According to ML-r2SCAN, the a-HfO2–CaHf interface (remark: a learned potential made the glass; this method failed a lab check) has a metal gate effective work function of 3.27 eV.

According to ML-r2SCAN, the a-HfSiO4–Y3Al interface (remark: a learned potential made the glass; this method failed a lab check) has a metal gate effective work function of 3.69 eV.

According to ML-r2SCAN, crystalline Ru3Ti on amorphous ZrO2 with 2 O/nm² between them (remark: a learned potential made the glass; this method failed a lab check) has a metal gate effective work function of 4.22 eV.

According to ML-r2SCAN, the a-ZrO2–Cu interface, with 4.5 interfacial O atoms per nm² (remark: a learned potential made the glass; this method failed a lab check) has a metal gate effective work function of 5.11 eV.

According to ML-r2SCAN, the a-ZrO2–crystalline Zr3Zn interface (remark: a learned potential made the glass; this method failed a lab check) has a metal gate effective work function of 3.62 eV.

According to ML-r2SCAN, the a-SiO2–Nb3Zn interface (remark: a learned potential made the glass; this method failed a lab check) has a metal gate effective work function of 3.99 eV.

At the ML-r2SCAN level, MnPt on amorphous ZrO2 (remark: a learned potential made the glass; this method failed a lab check) shows a metal gate effective work function of 4.60 eV.

According to ML-r2SCAN, the a-ZrO2–HfMn interface (remark: a learned potential made the glass; this method failed a lab check) has a metal gate effective work function of 3.72 eV.